Estimates for ideal, clean interfaces

ML-r2SCAN+rVV10 gives Ag(111) [Fm-3m] on top of CuAl2(110) [I4/mcm] a work of separation of 2.26 J/m².